Surrogate-model predictions

Within ML-estimated hybrid DFT (HSE06), a Ca substitutional on Mg complexed with a S substitutional on O (Ca<sub>Mg</sub>–S<sub>O</sub>) in rock-salt MgO (remark: shallow levels aren't counted) is found to have a double donor level (+/2+) above E<sub>v</sub> of 0.65 eV.
Ca on Zn's site next to Cu on Zn's site in zinc-blende ZnS (F-43m) was studied in ML-predicted hybrid DFT (HSE06) (remark: shallow levels aren't counted), where its acceptor level (-/0) above E<sub>v</sub> equals 0.91 eV.
A Zn-vacancy complex (Zn<sub>Ge</sub>–V<sub>Ge</sub>) in Ge-I was studied in ML-hybrid DFT (HSE06) (remark: shallow levels aren't counted), where its double acceptor level (2-/-) above E<sub>v</sub> equals 0.29 eV.
Within ML-predicted hybrid DFT (HSE06), Mn on Ga's site next to Mo on Ga's site in wurtzite GaN (P63mc) (remark: shallow levels aren't counted) is found to have a donor level (0/+) above E<sub>v</sub> of 1.83 eV.
Within estimated hybrid DFT (HSE06), substitutional K complexed with substitutional S (K<sub>C</sub>–S<sub>C</sub>) in C (Fd-3m, no. 227) (remark: shallow levels aren't counted) is found to have an acceptor level (-/0) above E<sub>v</sub> of 2.82 eV.
Within estimated hybrid DFT (HSE06), C on O's site next to Zn on Si's site in Si2N2O (Cmc21) (remark: shallow levels aren't counted) is found to have a triple acceptor level (3-/2-) above E<sub>v</sub> of 4.51 eV.
Within surrogate hybrid DFT (HSE06), a C substitutional on Ti complexed with a Ti vacancy (C<sub>Ti</sub>–V<sub>Ti</sub>) in rutile TiO<sub>2</sub> (remark: shallow levels aren't counted) is found to have a donor level (0/+) above E<sub>v</sub> of 0.53 eV.
A Sr substitutional on Hf complexed with a Ni interstitial (Sr<sub>Hf</sub>–Ni<sub>i</sub>) in monoclinic HfO<sub>2</sub> was studied in ML-estimated hybrid DFT (HSE06) (remark: shallow levels aren't counted), where its acceptor level (-/0) above E<sub>v</sub> equals 2.76 eV.
Within estimated hybrid DFT (HSE06), a F substitutional on Ge complexed with a P substitutional on Ge (F<sub>Ge</sub>–P<sub>Ge</sub>) in zinc-blende Si<sub>0.5</sub>Ge<sub>0.5</sub> (F-43m, no. 216) (alloy with ordered site occupancy) (remark: shallow levels aren't counted) is found to have a transition level (0/2+) above E<sub>v</sub> of 0.5 eV.
A Li interstitial complexed with a N interstitial (Li<sub>i</sub>–N<sub>i</sub>) in diamond cubic Si was studied in ML-estimated hybrid DFT (HSE06) (remark: shallow levels aren't counted), where its donor level (0/+) above E<sub>v</sub> equals 0.17 eV.
An Al substitutional on Ge complexed with a Li substitutional on Ge (Al<sub>Ge</sub>–Li<sub>Ge</sub>) in rutile GeO<sub>2</sub> (P4<sub>2</sub>/mnm, no. 136) was studied in ML-estimated hybrid DFT (HSE06) (remark: shallow levels aren't counted), where its double acceptor level (2-/-) above E<sub>v</sub> equals 1.34 eV.
A Se substitutional on O complexed with a Zn substitutional on Sn (Se<sub>O</sub>–Zn<sub>Sn</sub>) in rutile SnO<sub>2</sub> was studied in ML-estimated hybrid DFT (HSE06) (remark: shallow levels aren't counted), where its acceptor level (-/0) above E<sub>v</sub> equals 2.06 eV.
A Ta substitutional on Al complexed with a Na interstitial (Ta<sub>Al</sub>–Na<sub>i</sub>) in alpha-Al<sub>2</sub>O<sub>3</sub> (R-3c, no. 167) was studied in surrogate hybrid DFT (HSE06) (remark: shallow levels aren't counted), where its triple acceptor level (3-/2-) above E<sub>v</sub> equals 7.94 eV.
A Re substitutional on W complexed with a Na interstitial (Re<sub>W</sub>–Na<sub>i</sub>) in 2H-WS<sub>2</sub> (P6<sub>3</sub>/mmc, no. 194) was studied in ML-hybrid DFT (HSE06) (remark: shallow levels aren't counted), where its double donor level (+/2+) above E<sub>v</sub> equals 0.54 eV.
Within ML-hybrid DFT (HSE06), a Ca substitutional on Ga complexed with a Mo substitutional on Ga (Ca<sub>Ga</sub>–Mo<sub>Ga</sub>) in β-Ga<sub>2</sub>O<sub>3</sub> (C2/m, no. 12) (remark: shallow levels aren't counted) is found to have a donor level (0/+) above E<sub>v</sub> of 2.44 eV.
Within surrogate hybrid DFT (HSE06), a Si substitutional on Y complexed with a N interstitial (Si<sub>Y</sub>–N<sub>i</sub>) in cubic Y<sub>2</sub>O<sub>3</sub> (Ia-3, no. 206) (remark: shallow levels aren't counted) is found to have a transition level (4+/5+) above E<sub>v</sub> of 0.06 eV.
Within estimated hybrid DFT (HSE06), a N vacancy complexed with a Co interstitial (V<sub>N</sub>–Co<sub>i</sub>) in wurtzite AlN (remark: shallow levels aren't counted) is found to have a triple donor level (2+/3+) above E<sub>v</sub> of 0.97 eV.
Within ML-estimated hybrid DFT (HSE06), a Mg substitutional on Ca complexed with a Mn interstitial (Mg<sub>Ca</sub>–Mn<sub>i</sub>) in CaF<sub>2</sub> (Fm-3m, no. 225) (remark: shallow levels aren't counted) is found to have a donor level (0/+) above E<sub>v</sub> of 6.37 eV.
An As substitutional on Si complexed with a N interstitial (As<sub>Si</sub>–N<sub>i</sub>) in α-quartz SiO<sub>2</sub> (P3<sub>2</sub>21, no. 154) was studied in ML-estimated hybrid DFT (HSE06) (remark: shallow levels aren't counted), where its triple donor level (2+/3+) above E<sub>v</sub> equals 0 eV.
An Al substitutional on Ga complexed with a Mn substitutional on Ga (Al<sub>Ga</sub>–Mn<sub>Ga</sub>) in zinc-blende GaAs (F-43m, no. 216) was studied in ML-estimated hybrid DFT (HSE06) (remark: shallow levels aren't counted), where its acceptor level (-/0) above E<sub>v</sub> equals 0.37 eV.
A Hf substitutional on Mo complexed with a P substitutional on S (Hf<sub>Mo</sub>–P<sub>S</sub>) in molybdenite (MoS<sub>2</sub>) (P6<sub>3</sub>/mmc, no. 194) was studied in ML-hybrid DFT (HSE06) (remark: shallow levels aren't counted), where its double acceptor level (2-/-) above E<sub>v</sub> equals 0.76 eV.
Within estimated hybrid DFT (HSE06), a Sr substitutional on Hf complexed with a Be interstitial (Sr<sub>Hf</sub>–Be<sub>i</sub>) in ordered Hf<sub>0.5</sub>Zr<sub>0.5</sub>O<sub>2</sub> (Pc, no. 7) (alloy with ordered site occupancy) (remark: shallow levels aren't counted) is found to have a transition level (4-/2-) above E<sub>v</sub> of 5.52 eV.
Within surrogate hybrid DFT (HSE06), Ge on W's site next to S on Se's site in 2H-WSe2 (P63/mmc) (remark: shallow levels aren't counted) is found to have a double acceptor level (2-/-) above E<sub>v</sub> of 0.77 eV.
Mg on Si's site next to interstitial N in beta-Si3N4 (P63/m) was studied in ML-hybrid DFT (HSE06) (remark: shallow levels aren't counted), where its donor level (0/+) above E<sub>v</sub> equals 0.85 eV.